Surrogate-model predictions

With ML-r2SCAN+rVV10, we obtain for a film of hexagonal V2AlC(0001) on CsCl-type YbIn(111) a work of separation of 3.06 J/m².
Calculations on a film of tetragonal CuMnAs(001) on cubic Cs2PbCl6(100) with ML-r2SCAN+rVV10 (remark: this method failed a lab check: work of separation) yield a work of separation of 0.44 J/m².
Calculations on a film of perovskite LaRhO3(001) on orthorhombic BaTiO3(010) with ML-r2SCAN+rVV10 yield a work of separation of 2.93 J/m².
With ML-r2SCAN+rVV10, we obtain for Pm-3m VRh3(100) on P6/mmm LaZn5(10-10) a work of separation of 3.89 J/m².